# Values estimated by a neural network for real and hypothetical materials (not calculations)

Calculations on In2CrSbO8 (space group Cmmm) with ML-HSE06 yield an estimated Eg of 1.73 eV. With ML-HSE06, we obtain for Cu₃MgGaSnO₆ (space group C2) an estimated Eg of 2.29 eV. With ML-HSE06, we obtain for Ba₄TaV₂Cu₂Sn₂Te₁₆ (space group C2) an estimated Eg of 0.40 eV. With ML-GW (G0W0 from r2SCAN), we obtain for Nb₂(SeO₃)₂(SeO₄) (space group C2/c) an estimated Eg of 4.06 eV. With ML-HSE06, we obtain for Cs₅Rb₁₀Ag₃Te₃O₆ (space group P4/mmm) an estimated Eg of 2.34 eV. Calculations on Li₅CaFeMo₂O₉ (space group P1̄) with ML-GW (G0W0 from r2SCAN) yield an estimated Eg of 1.11 eV. Calculations on K₂RbLi₃H₃N₃ (space group Pnma) with ML-HSE06 yield an estimated Eg of 2.64 eV. With ML-HSE06, we obtain for LaCuMgS₃ (space group Cmcm) an estimated Eg of 2.15 eV. Calculations on C₁₄H₉IIr₂ (space group P1̄) with ML-HSE06 yield an estimated Eg of 2.51 eV. Calculations on C₆H₅N₃O₄ (space group P1̄) with ML-GW (G0W0 from r2SCAN) yield an estimated Eg of 4.31 eV. Calculations on RbSbF₄ (space group Ama2) with ML-HSE06 yield an estimated Eg of 5.91 eV. With ML-HSE06, we obtain for Pb₂WMoO₈ (space group I4̄) an estimated Eg of 3.85 eV. With ML-HSE06, we obtain for Sr₂VO₄F (space group R3) an estimated Eg of 5.50 eV. Calculations on HfAlTl₃V₂O₁₁ (space group P1̄) with ML-GW (G0W0 from r2SCAN) yield an estimated Eg of 2.99 eV. With ML-DD-RSH-CAM with spin-orbit coupling, we obtain for NaSb₃O₄I₂ (space group Amm2) an estimated Eg of 2.25 eV. Calculations on MgTi₃PbN₅ (space group C2/m) with ML-HSE06 yield an estimated Eg of 0.00 eV. Calculations on Ba₃Sb₂MoO₉ (space group C2/m) with ML-HSE06 yield an estimated Eg of 1.71 eV. Calculations on LiEu₃GePb₂Cl₃O₈ (space group Pmna) with ML-HSE06 yield an estimated Eg of 1.52 eV. With ML-HSE06, we obtain for In3Ga2Au2S7Br3Cl14 (space group C2/c) an estimated Eg of 2.85 eV. With ML-G0W0 from HSE06 with spin-orbit coupling, we obtain for Mg₃ZnTe₄ (space group P4̄3m) an estimated Eg of 3.33 eV. Calculations on BaLi₂SnSb₂ (space group P3̄m1) with ML-HSE06 yield an estimated Eg of 0.57 eV. Calculations on Fe4Br3F5 (space group Pc) with ML-HSE06 yield an estimated Eg of 3.36 eV. Calculations on AgBa₂AcTe₄ (space group P2/m) with ML-HSE06 yield an estimated Eg of 1.57 eV. With ML-HSE06, we obtain for H₃Fe₅O₉ (space group C2/c) an estimated Eg of 3.06 eV.